Surrogate-model predictions

monoclinic HfO2 (P21/c), P substituting for Hf beside a Nb atom occupying a Hf site | estimated HSE06 | E_B (neutral) 0.43 eV
3C-SiC, complex of one F atom in place of a host Si atom and Pd at a site normally held by Si at nearest-neighbour separation | ML-predicted HSE06 | association energy for F_Si(+1) + Pd_Si(0) → F_Si–Pd_Si(+1) 1.61 eV